Machine-learning estimates, not calculations

formula; method; work of separation [J m-2]
BaF2 (111) [Fm-3m]/BaO2 (001) [I4/mmm] interface; ML-estimated r²SCAN+rVV10; 0.57
NiSb (10-10) [P63/mmc]/Ni3B (001) [Pnma] interface; ML-estimated r²SCAN+rVV10; 2.97